Rough figures, taken from calculations and perturbed at random.

For the complex binding energy (neutral defects, isolated defects minus complex) for the fluorine-lithium pair (F$_\text{O}$–Li$_\text{Be}$) in wurtzite BeO, the approximate hybrid DFT (HSE06) value is about 8.61 eV.
With exchange and correlation described by approximate DFT (r2SCAN), the peak energy of the highest guest-atom jump for vacancy-mediated tellurium diffusion on the arsenic sublattice in GaAs (doubly negative) is 3.4 eV.
For Be on Ga's site next to N on O's site in β-Ga2O3 (C2/m) (remark: Be_Ga–N_O(+1) is lower with its parts further apart), the approximate PBE0 trap level E$_t$ − E$_v$ (+/-) is 2.4 eV.
Applied to C for Ge in plane 1 (site 3, with 3 Ti, 1 Ge and 1 Si as neighbours) at a contact of amorphous Ti0.50(Si,Ge)0.50 on Si0.5Ge0.5, sample 13, approximate HSE06 with spin–orbit coupling gives the electron SBH shift as 0.2 eV.
For Pb_Si at the GaP/Si(001) heterointerface (incorporated dose: 1.69x10^14 at/cm2), the band line-up shift (GaP minus Si) expected from approximate DFT (r2SCAN) is 0.11 eV.
The table lists the approximate DFT (r2SCAN) vacancy formation energy for Ni migration by the vacancy mechanism in Pt (Fm-3m, fcc, on Pt's site, paired with a vacancy of Pt) as about 0.33 eV.
Based on approximate r²SCAN+rVV10 with HSE06 band edges, the valence-band offset (film minus the substrate) for a MoTe$_2$(0001) (P6$_3$/mmc)/V$_2$MoO$_8$(010) (Cmm2) stack is estimated at 1.57 eV.
The approximate DFT (r2SCAN) number for the rigid work of separation of largely disordered IrLu/amorphous HfO$_2$, with 7 interfacial O atoms per nm² (remark: a learned potential made the glass) is about 4.34 J/m2.
For the valence-band offset (bottom layer minus the top layer) for 1L-SnS/1L-GeS (remark: this method failed a lab check: barrier for holes), the approximate r²SCAN+rVV10 with HSE06 band edges value is about 0.16 eV.
The hole injection barrier that approximate r²SCAN with HSE06 band edges assigns to Sc2Pt on Ge(001) (remark: this method failed its lab check) is 0.91 eV.
With approximate r²SCAN+rVV10 with HSE06 band edges, the valence-band offset (bottom layer minus the top layer) for 1L-TeO$_2$/1L-HfNBr (remark: this method failed a lab check: barrier for holes) is about -0.20 eV.
For the magnesium-hydrogen pair (Mg$_\text{Ti}$–H$_\text{i}$) in rutile (TiO$_2$) (remark: sensitive to the host's soft mode; the host may rearrange around Mg_Ti–H_i(+2)), we find the approximate hybrid DFT (HSE06) complex binding energy ((Mg$_\text{Ti}$–H$_\text{i}$)$^{••}$ from Mg$_\text{Ti}^{×}$ + H$_\text{i}^{•}$ + h⁺, isolated defects minus complex) to be 0.15 eV.
With exchange and correlation described by approximate HSE06 with spin–orbit coupling, the conduction-band offset (second layer minus the first layer) for the InP/In$_{0.75}$Al$_{0.1875}$Ga$_{0.0625}$P interface, pseudomorphic on InP(001) is about 0.27 eV.
Within approximate DFT (r2SCAN), the grain boundary segregation free energy for the Ni host with Na solute at T = 700 K comes to -0.86 eV.
Applied to a Zr$_3$GeO$_8$(101) (I$\bar{4}$2m)/SnWO$_4$(100) (Pnna) stack, approximate r²SCAN+rVV10 with HSE06 band edges gives the conduction-band offset (film minus the substrate) as 1.76 eV.
With exchange and correlation described by approximate DFT (r2SCAN), the grain boundary segregation free energy for B in Ir at 650 K is -1.65 eV.
Here the migration energy along [0 1 0] for interstitial magnesium diffusion in β-Ga$_2$O$_3$ (doubly positive) is given by approximate DFT (r2SCAN) as about 0.9 eV.
The conduction-band offset (second layer minus the first layer) that approximate dielectric-dependent hybrid with spin–orbit coupling assigns to the BaTiO$_3$/BiScO$_3$ interface, pseudomorphic on BiScO$_3$(001) (remark: this method failed a lab check: barrier for electrons) is 0.94 eV.
